Values estimated by a neural network for known or invented materials:

Calculations on a germanium-on-gallium substitution in gallium(III) oxide (Ga<sub>2</sub>O<sub>3</sub>) [C2/m, no. 12] (in the growth limit that most favours this defect) with ML-r2SCAN with HSE06 band edges (remark: further charges may be stable) yield a formation energy with Fermi level in mid gap of -0.98 eV.

With an ML model of the study of a defect (r2SCAN, against HSE06's band edges), we obtain for an oxygen-on-nitrogen substitution in LiP<sub>4</sub>N<sub>7</sub> [Pnma, no. 62] (remark: further charges may be stable) a defect's formation energy in mid-gap, under the growth that favours it of 1.43 eV.

With ML-r2SCAN with HSE06 band edges, we obtain for a strontium-on-potassium substitution in potassium silver aluminum antimonide (K<sub>2</sub>AgAlSb<sub>2</sub>) [Ibam, no. 72] (in the growth limit that most favours this defect) (remark: further charges may be stable) a formation energy with Fermi level in mid gap of 0.71 eV.

Calculations on a sulfur vacancy in Rb<sub>2</sub>TeS<sub>4</sub> [P2<sub>1</sub>/c, no. 14] (in the growth limit that most favours this defect) with ML-r2SCAN with HSE06 band edges (remark: further charges may be stable) yield a formation energy with Fermi level in mid gap of 0.42 eV.

Calculations on a nitrogen-on-selenium substitution in calcium beryllium selenide (Ca<sub>3</sub>BeSe<sub>4</sub>) [I-42m, no. 121] (in the growth limit that most favours this defect) with ML-r2SCAN with HSE06 band edges (remark: further charges may be stable) yield a formation energy with Fermi level in mid gap of 2.52 eV.

With ML-r2SCAN with HSE06 band edges, we obtain for a fluorine-on-oxygen substitution in tantalum vanadium oxide (Ta<sub>9</sub>VO<sub>25</sub>) [I-4, no. 82] (in the growth limit that most favours this defect) (remark: further charges may be stable) a formation energy with Fermi level in mid gap of -0.87 eV.

Calculations on interstitial iron in ordered Cd<sub>0.75</sub>Zn<sub>0.25</sub>Te [I-42m, no. 121] with an ML model of the study of a defect (r2SCAN, against HSE06's band edges) (remark: further charges may be stable) yield a defect's formation energy in mid-gap, under the growth that favours it of 1.87 eV.

Calculations on a sodium-on-barium substitution in barium tungsten oxide (Ba<sub>3</sub>W<sub>2</sub>O<sub>9</sub>) [R-3c, no. 167] (in the growth limit that most favours this defect) with ML-r2SCAN with HSE06 band edges (remark: further charges may be stable) yield a formation energy with Fermi level in mid gap of 0.63 eV.

With ML-r2SCAN with HSE06 band edges, we obtain for a chlorine-on-oxygen substitution in magnesium aluminum oxide (MgAl<sub>2</sub>O<sub>4</sub>) [Pnma, no. 62] (in the growth limit that most favours this defect) (remark: further charges may be stable) a formation energy with Fermi level in mid gap of 2.70 eV.

With ML-r2SCAN with HSE06 band edges, we obtain for a bromine-on-oxygen substitution in YAlGeO<sub>5</sub> [Pbam, no. 55] (in the growth limit that most favours this defect) (remark: further charges may be stable) a formation energy with Fermi level in mid gap of 2.94 eV.

Calculations on interstitial aluminum in orthorhombic scandium molybdate with an ML model of the study of a defect (r2SCAN, against HSE06's band edges) (remark: further charges may be stable) yield a defect's formation energy in mid-gap, under the growth that favours it of 0.61 eV.

Calculations on a tellurium vacancy in Cu<sub>3</sub>VTe<sub>2</sub>S<sub>2</sub> [Cmm2, no. 35] (in the growth limit that most favours this defect) with ML-r2SCAN+rVV10 with HSE06 band edges (remark: further charges may be stable) yield a formation energy with Fermi level in mid gap of 2.71 eV.